Learned estimates of DFT results (not first-principles results).

Task: estimate the ML-r²SCAN+U result for WY₂O₆ (space group P3̄).
Answer: bulk modulus 161 GPa

Task: estimate the ML-r²SCAN+rVV10 result for Y₂Ca₃As₄ (space group C2/c).
Answer: bulk modulus 56 GPa